Surrogate-model predictions

{"compound": "I4/mmm Ba2PbO4(110) on F-43m InAs(110)", "method": "ML-estimated r²SCAN+rVV10", "work of separation [J m⁻²]": 1.23}
{"compound": "tetragonal BaTiO₃(100)/cubic Mg₂Sn(111) interface", "method": "ML-estimated r²SCAN+rVV10", "work of separation [J m⁻²]": 1.46}
{"compound": "cubic NiAl(110)/hexagonal LaZn₅(101̄0) interface", "method": "ML-estimated r²SCAN+rVV10", "work of separation [J m⁻²]": 2.31}
{"compound": "orthorhombic antiperovskite Ba₃GeO(010)/cubic AlP(100) interface", "method": "ML-estimated r²SCAN+rVV10", "work of separation [J m⁻²]": 1.86}
{"compound": "Fd-3m NdPt2(110) on F-43m YNiSb(110)", "method": "ML-estimated r²SCAN+rVV10", "remark": "this method failed a lab check: work of separation", "work of separation [J m⁻²]": 2.6}
{"compound": "Zr(0001)/MgB-terminated MgB₂(101̄4) interface", "method": "ML-estimated r²SCAN+rVV10", "remark": "this method has passed no lab check, and failed one on pairs that react", "work of separation [J m⁻²]": 3.7}
{"compound": "tetragonal SnF₄(001)/orthorhombic LaAsTe(001) interface", "method": "ML-estimated r²SCAN+rVV10", "work of separation [J m⁻²]": 0.69}
{"compound": "α-Ga(111)/rhombohedral BiAlO₃(112̄0) interface", "method": "ML-estimated r²SCAN+rVV10", "remark": "this method failed a lab check: work of separation", "work of separation [J m⁻²]": 1.27}